ML-r²SCAN gives Nb4YGa4 (space group I4/mmm) a magnetic moment of 0.000 μB/atom. ML-r²SCAN+U predicts that apatite-type Ba5Mn3O12F has a distance to the next valence band of its spin of 0.000 eV. ML-r²SCAN gives Sr2Zn3InPd4 (space group P-4m2) an interband ε2 (1 eV) of 38.3. ML-r²SCAN gives ReRu3Si4 (space group R3, rhombohedral) a vibrational free energy (100 K) of 45.4 meV/atom. ML-r²SCAN predicts that Ti18NbAl3Fe6Sn2 (space group P2_1/m, monoclinic) has a mean sound speed of 3.69 km/s. ML-r²SCAN predicts that Th2ScAu6 (space group C2/m, monoclinic) has a permittivity at 633 nm (ε1) of -2.8. ML-r²SCAN predicts that DyCu2Zn (space group R3m, rhombohedral) has an absorption of a small sphere in water (400 to 700 nm) of 28.0 μm²/μm³. ML-r²SCAN gives KFePdO3 (space group C2/m, monoclinic) an electron polaron binding of 168 meV. ML-r²SCAN predicts that CsNaRuO4 (space group I-4, tetragonal) has an electron mass (along c) of 13.1 m_e. ML-r²SCAN predicts that HfAl6Zn (space group P4/mmm, tetragonal) has a lowest plasmon of 15.9 eV. ML-r²SCAN+rVV10 gives SrCaSn5Ge5Te12 (space group C2/m, monoclinic) a predicted least direct gap slope with log volume of 2.77 eV. ML-r²SCAN+rVV10 gives NdDy2ScIn2Cl9 (space group P21) a cohesive energy of 4.49 eV/atom. ML-r²SCAN gives CuSr(TeO3)2 (space group P2_1/c, monoclinic) a density of 5.25 g/cm³. ML-r²SCAN gives Sc2CoGe2 (space group I4_1/amd, tetragonal) a lowest plasma frequency of 1.62 eV. ML-r²SCAN gives La7In7Fe2Pt17 (space group Amm2, orthorhombic) a Debye temperature of 220 K. ML-r²SCAN predicts that Nb2Cr4C3 (space group P4mm, tetragonal) has a volume of 11.5 Å³/atom. ML-r²SCAN gives TiNb2Sb (space group Ama2, orthorhombic) an elastic constant (C66) of 39.2 GPa. ML-r²SCAN+rVV10 predicts that the K2PtCl6(110)/PbZrO3(100) interface has an interface dipole of 0.38 eV. ML-r²SCAN predicts that C12H13BF2O4 (space group P-1) has an elastic constant (C33) of 28 GPa. ML-r²SCAN shifted to the HSE06 gap+SOC predicts that Cs2TlCl3 (space group Immm, orthorhombic) has a birefringence at long wavelengths of 0.0162. ML-r²SCAN gives Sr3CeZr2N6 (space group C2/m, monoclinic) a distance to the next conduction band of 0.31 eV. ML-r²SCAN gives Te3Zr6O (space group Cmc2_1, orthorhombic) a resistivity times mean free path along worst axis of 66 ×10⁻¹⁶ Ω m². ML-r²SCAN predicts that YCu2Pd3 (space group Cmmm) has a cohesive energy of 4.58 eV/atom. ML-r²SCAN predicts that Hf2Ir5Ga (space group Pbam, orthorhombic) has a least unscreened plasma energy over polarisations of 2.33 eV. ML-r²SCAN+rVV10 shifted to the HSE06 gap gives Mg3In14Te3P14 (space group Pmc2_1, orthorhombic) a refractive index at 589 nm of 3.30. ML-r²SCAN gives CaN2Ga3 (space group P6/mmm, hexagonal) a plasmonic quality −ε1/ε2 at 633 nm of 0.30. ML-r²SCAN+rVV10 shifted to the HSE06 gap gives CsYMnS3 (space group Cmcm, orthorhombic) a refractive index at long wavelengths of 2.15. ML-r²SCAN predicts that Hf3TeO8 (space group P1, triclinic) has a mean sound speed of 3.02 km/s. ML-r²SCAN predicts that Nb2CuIrSO11 (space group R3, rhombohedral) has a vibrational free energy (50 K) of 76.6 meV/atom. ML-r²SCAN gives ScIrBi3 (space group I4mm) an absorption of a small sphere in water (400 to 700 nm) of 12.5 μm²/μm³. ML-r²SCAN predicts that TiNiCuMg (space group F-43m, cubic) has a mean interband ε2 from 800 to 2500 nm of 30.1. ML-r²SCAN predicts that LaPdCuAg2 (space group P4/nmm, tetragonal) has an elastic constant (C66) of 25.7 GPa.